A fitted model's guesses for real and hypothetical materials (not calculations):

With ML-r2SCAN with HSE06 band edges, we obtain for the point defect Al<sub>C</sub> in dimagnesium carbide [#225] (remark: further charges may be stable) a (-1/0) acceptor level above the valence band of 1.09 eV.